Calculated results with some random noise added

- cubic BAs, vacant boron site (Va_B): approximate HSE06 hybrid DFT (−/2−) CTL above the VBM 0.69 eV